Estimates from a network trained on simulations for real and hypothetical materials

crystal  space group  method  remark  result
Y3RuO(001) surface  Cmcm  ML-r2SCAN+rVV10  -  WF 3.0 eV
Rb7NbO6  P213  ML-HSE06  -  predicted energy gap 3.3 eV
Ti2Ge2W3Cl2O14  Cc  ML-r2SCAN  -  modulus of rigidity (G) 33 GPa
bilayer ZrTiS4  -  ML-r2SCAN+rVV10  this method failed a lab check  separation energy per unit area 0.30 J m-2
TiAs2OsO9  Cc  ML-r2SCAN  -  optical permittivity ε_opt 4.9
FeGa(AsO4)2  I-4  ML-r2SCAN+U+rVV10  -  bulk modulus K 25 GPa
crystalline Pb3Tc on amorphous ZrO2 with 2 O/nm² between them  -  ML-r2SCAN  a learned potential made the glass  unrelaxed W_sep 1.3 J m-2
Mn2SiGaO6  Pm  ML-r2SCAN+U  -  hole effective mass 7 mₑ